As(01-12)/monolayer MoSi2N4 was studied in ML-r²SCAN+rVV10 with HSE06 band edges (remark: this method failed a lab check), where its electron barrier equals 0.78 eV. NH4CaBr3 in Pmm2 was studied in ML-r²SCAN+rVV10, where its mean electron effective mass equals 0.37 m_e.